Approximate values from a learned model for real and hypothetical materials (not first-principles results).

Zr-site Al in ZrSr$_6$O$_8$ (Fm-3m) was studied in ML-DD-RSH-CAM (remark: further charges may be stable), where its (0/−) charge transition level above the VBM equals 2.76 eV.
Within ML-r2SCAN+rVV10 with HSE06 band edges, Po vacancy in Ca2PoI2 (P-3m1) (remark: further charges may be stable) is found to have a (0/−) charge transition level above the VBM of 2.78 eV.
A Be antisite on the Te site in Be$_3$MgTe$_4$ (Amm2) was studied in ML-HSE06 (remark: further charges may be stable), where its (0/−) charge transition level above the VBM equals 1.66 eV.
Within ML-r2SCAN with HSE06 band edges, Se-site F in BaB$_2$Se$_6$ (Cmce) (remark: further charges may be stable) is found to have a (0/−) charge transition level above the VBM of 0.86 eV.